Learned estimates of DFT results for known or invented materials (not calculations).

silver tantalate (P2$_{1}$/c, monoclinic), (10$\bar{2}$) surface plane, from the bulk band edges by ML-r²SCAN → ionization potential 6.42 eV